Task: estimate the ML-HSE06 result for tetragonal Al2AsP [P-4m2] (remark: without LO-TO splitting).
Answer: top optical phonon 441 cm-1

Q: What does ML-r²SCAN give for an orthorhombic Ti2CaO4(111) slab [Cmcm] (from the bulk band edges)?
A: The ionization energy is 2.91 eV.

Q: What does ML-r2SCAN, quasi-harmonic to first order give for tetragonal BiAg2BaS4 [I-42m]?
A: The mean linear thermal expansion at 300 K by r2SCAN is 15.6 10⁻⁶/K.

Q: What does ML-r2SCAN on a learned potential's paths give for oxygen hopping between interstitial positions in orthorhombic In3ScLu2YO4 [Pmc21] (path: the easiest)?
A: The migration barrier is 0.97 eV.

Task: estimate the ML-HSE06+SOC result for the junction between Si1−xGex (x = 0.53125) and Si1−xGex (x = 0.15625) grown on GaAs(110) (remark: this method failed a lab check).
Answer: electron barrier from the first layer into the second -0.24 eV

Task: estimate the ML-r2SCAN+rVV10 result for Mg5GeBr12 [C2/m].
Answer: mean electron mass 0.95 m_e

Q: What does ML-r2SCAN with HSE06 band edges give for the Nb3Au/AlGaN2 (000-1) contact (remark: this method failed a lab check)?
A: The electron barrier is 1.80 eV.

Q: What does ML-r²SCAN give for a tetragonal Ti2AgGe3(101) slab [P4/mmm]?
A: The work function is 4.41 eV.

Q: What does ML-r²SCAN give for K6HfRu7O17 [R3] (at 300 K)?
A: The isotopically pure lattice thermal conductivity is 2.55 W/(m K).

Task: estimate the ML-HSE06 result for amorphous Ge17Si7Te64Se12 (remark: a learned potential made the glass).
Answer: predicted gap without tail states 1.43 eV

Q: What does ML-HSE06+SOC give for the junction between In0.75Al0.1875Ga0.0625As and InxAl1−xP (x = 0.6875) grown on GaP0.25Sb0.75(110) (remark: this method failed a lab check)?
A: The electron barrier from the first layer into the second is 0.39 eV.

Task: estimate the ML-r²SCAN result for a monoclinic Cu2GeO5(010) slab [C2/c] (from the bulk band edges).
Answer: ionization energy 7.30 eV

Task: estimate the ML-r2SCAN+rVV10 result for Fd-3m ZnGa2O4(110) on Fm-3m RbF(100) (remark: this method failed a lab check).
Answer: work of separation 0.60 J/m²

Task: estimate the ML model of a learned potential result for amorphous 67.7SrO–28.1SiO2–4.2Ta2O5 (mol%).
Answer: density 4.38 g/cm³

Q: What does ML-r2SCAN+rVV10 with HSE06 band edges give for Na(110) on ZrO2-ended BaZrO3(001) (cubic perovskite structure)?
A: The electron barrier is 0.13 eV.

Q: What does ML-r²SCAN give for the neutral aluminum vacancy (V_Al) in monoclinic AlZn3As3 [P2/m] (in the aluminum-rich limit)?
A: The defect formation energy is 1.87 eV.

Q: What does ML-r²SCAN give for the CaGe/diamond (111) contact?
A: The interface energy is 3.25 J/m².

Task: estimate the ML-r²SCAN result for trigonal RhBaTeO6 [P312].
Answer: mean electron mass 10.0 m_e

Task: estimate the ML-r²SCAN result for the neutral bismuth vacancy (V_Bi) in monoclinic Bi2Pt2Ca [P21/m] (in the bismuth-rich limit).
Answer: defect formation energy 1.12 eV

Task: estimate the ML-r2SCAN+rVV10 result for amorphous 43.3SnO2–17In2O3–25.7ZnO–14WO3 (mol%) (remark: a learned potential made the glass).
Answer: formation energy -1.81 eV/atom

Task: estimate the ML-r²SCAN result for amorphous Zn85In9Ga6 oxide (remark: a learned potential made the glass).
Answer: static dielectric constant 12.5

Task: estimate the ML-r²SCAN result for orthorhombic Pt3Au4Cr [Immm].
Answer: shear modulus 43.2 GPa

Q: What does ML-r2SCAN with HSE06 band edges give for substitutional promethium on the strontium site (Pm_Sr) in monoclinic TaSr2N3 [C2/m] (remark: further charges may be stable; 4f levels left out)?
A: The transition level above valence band (+1/0) is 2.09 eV.

Q: What does ML-r²SCAN give for orthorhombic RbVO6HP [Pbca]?
A: The hole mass is 11.8 m_e.